Values estimated by a neural network for known or invented materials (not calculations)

| Crystal | Space group | Case | Method | Remark | Result |
|---|---|---|---|---|---|
| Ca3Mg3O16V4 | P21/c, no. 14 | - | ML-r²SCAN+U | - | estimated band gap E_g 3.85 eV |
| C27PSi26(110) slab | Fd-3m, no. 227 | - | ML-RPBE | - | RPBE adsorption energy of NH2 -0.90 eV |
| In0.4375Al0.5625As0.8125P0.1875–In0.25Al0.6875Ga0.0625As heterointerface, strained to ZnSe (001) | - | - | ML-HSE06 with spin–orbit coupling | this method failed a lab check | CBO (In0.25Al0.6875Ga0.0625As − In0.4375Al0.5625As0.8125P0.1875) -0.01 eV |
| Ba2IrNiO6 | P21/c, no. 14 | - | ML-r²SCAN | - | hole eff. mass 6.0 mₑ |
| amorphous Zn62Sn16S11Al11 oxide | - | - | ML-r²SCAN+rVV10 | a learned potential made the glass | tensile modulus 99 GPa |
| Rh(001) on Li-ended LiAlO2(101) (γ-LiAlO2 structure) | - | - | ML-r²SCAN+rVV10 | this method failed a lab check | interfacial cleavage energy 0.99 J m-2 |
| In0.1875Al0.8125P/AlAs on AlAs0.875Sb0.125(001) | - | - | ML-HSE06 with spin–orbit coupling | this method failed a lab check | VBO (In0.1875Al0.8125P − AlAs) -0.24 eV |
| amorphous HfO2/Pb3Y interface | - | - | ML-r²SCAN | a learned potential made the glass; this method failed a lab check | WF_eff 3.55 eV |
| La3Zn14Ga2Si9Ru3 | I4mm | - | ML-r²SCAN, from the Fermi surface | - | average plasma frequency 2.50 eV |
| BiOS2Sb | P4/nmm, no. 129 | S–Sb exchange defect, charge: 0 | ML-r²SCAN | - | formation energy of a close antisite pair 2.63 eV |
| LiDySe2 | R-3m | - | ML-r²SCAN | - | bulk modulus B 43.6 GPa |
| Cr(110) deposited on CuAl2-structured Mo2B(101) | - | - | ML-r²SCAN+rVV10 | this method failed a lab check | interfacial cleavage energy 4.58 J m-2 |
| AcO6SbSr2 | P21/c, no. 14 | - | ML-HSE06 | - | optical dielectric constant 3.57 |
| CNO2Y4 | P2/m, no. 10 | - | ML-r²SCAN | - | E_form -2.30 eV/atom |
| C2Fe2Ge2Hg2Ti3 | P2/m, no. 10 | - | ML-r²SCAN | - | estimated band gap E_g 0.00 eV |
| O9SmV3 | I41/a, no. 88 | O self-interstitial (O_i), at the defect's most favorable μ limit | ML-r²SCAN with HSE06 band edges | further charges may be stable | formation energy (E_F = E_g/2) 2.25 eV |
| Cu2CdSnS4(103)/BaO(100) junction | - | - | ML-r²SCAN+rVV10 with HSE06 band edges | - | VBO (Cu2CdSnS4 − BaO) 0.37 eV |
| B4Be4Ti3Zr3 | Pca21, no. 29 | B diffusion via vacancies, path: the easiest | ML-r²SCAN on a learned potential's paths | - | activation energy for migration 2.46 eV |
| BeGa3Hg6Ru6Y3 | Fm-3m, no. 225 | - | ML-r²SCAN | - | plasma frequency 2.64 eV |
| As2SnSr2 | Ibam, no. 72 | - | ML-HSE06 | - | optical dielectric constant 9.9 |
| Ca2La2Mg3PdY4 | R-3m, no. 166 | - | ML-r²SCAN | - | bulk modulus B 36.5 GPa |
| film of HfZn2 on Ga2AsSb(110) | - | - | ML-r²SCAN | - | interfacial energy σ 0.52 J m-2 |
| NiP on SiGe(001) | - | - | ML-r²SCAN | - | interfacial energy σ 1.06 J m-2 |
| glassy antimony-tellurium-selenium (44 at.% Sb, 9 at.% Te and 47 at.% Se) | - | - | ML-r²SCAN | a learned potential made the glass | static relative permittivity 33.1 |
| CuFeIr4MnSi | C2/m, no. 12 | - | ML-r²SCAN | - | plasma frequency 3.43 eV |
| iridium (Ir) | P63/mmc, no. 194 | dilute solid solution of niobium | ML-r²SCAN | - | ΔH_sol (elemental solute reference) -2.20 eV |
| Ca2MnAlFe5 | Cmc21 | - | ML-HSE06 | - | estimated band gap E_g 0.00 eV |
| amorphous SiO2/HfO2 with a mixed-oxide dipole layer (50% B, 50% Tm) | - | - | ML-r²SCAN | a learned potential made the glass; this method failed a lab check; the HfO2 is largely crystalline | ΔV_th -0.191 V |
| monolayer PtTe2 supported on Zn(10-10) | - | - | ML-r²SCAN+rVV10 with HSE06 band edges | this method failed a lab check | n-SBH 0.70 eV |
| C2H6KO10P2V2 | P-1, no. 2 | - | ML-r²SCAN+U | - | E_form -1.71 eV/atom |
| BaP2S8Zr | P-3, no. 147 | - | ML-r²SCAN | - | electron effective mass m* 1.38 mₑ |
| lithium chromium oxide (LiCrO2) | R-3m, no. 166 | (11-20) surface | ML-r²SCAN+U | - | ionization potential (IP) 4.58 eV |